# Approximate values from a learned model

crystal & symmetry & system & theory & remark & result \\
\hline
BeHgSeS$_2$ & #33 & - & ML-r2SCAN meta-GGA & - & formation energy from the elements -0.48 eV per atom \\
P-3m1 ZrS2(0001) on I-42d CuInS2(110) & - & - & ML-r2SCAN+rVV10 with HSE06 band edges & - & valence band offset (film relative to the substrate) -0.87 eV \\
melt-quenched amorphous Pd$_{10}$As$_{23}$Te$_{29}$Se$_{38}$ & - & - & ML-HSE06 hybrid DFT & a learned potential made the glass & predicted band gap excluding tail states 1.70 eV \\
NaAgZn$_4$Sc$_2$O$_8$ & #166 & - & ML-r2SCAN meta-GGA & - & predicted bandgap energy 1.82 eV \\
Mg$_2$ZnF$_6$ & #136 & - & ML-r2SCAN+U+rVV10 & - & formation energy from the elements -3.46 eV per atom \\
MnRu$_2$O$_4$ & #227 & - & ML-r2SCAN+U & - & predicted bandgap energy 0.46 eV \\
orthorhombic Y$_3$TaO$_7$(010) deposited on orthorhombic red lead (100) & - & - & ML-r2SCAN+rVV10 with HSE06 band edges & - & valence band offset (film relative to the substrate) -0.33 eV \\
Mg$_2$HgS$_3$ & #9 & Vac$_{\mathrm{S}}^{0}$, S-rich & ML-HSE06 hybrid DFT & - & formation energy 2.49 eV \\